Neural-network predictions for known or invented materials (not first-principles results).

With ML-r2SCAN, we obtain for a crystalline Hf/HfSiO₄ gate stack, with 4.5 O/nm² at the interface (remark: a learned potential made the glass) a unrelaxed work of separation of 2.26 J/m². Calculations on amorphous As₃Te₇₃Se₂₄ with ML-r2SCAN with HSE06's shift (remark: a learned potential made the glass; this method failed a lab check) yield an estimated Tauc gap of 0.58 eV. Calculations on Y on Sr's site in Sr4CaO5 in I4/m with ML-HSE06 (remark: further charges may be stable) yield a transition level above valence band (+1/0) of 4.97 eV. With ML-r2SCAN on a learned potential's paths, we obtain for Mg vacancy diffusion in Mg₅Sb₄O₁₅ in P3̄m1 (ion charge: 2, path: the easiest) a migration barrier of 1.79 eV.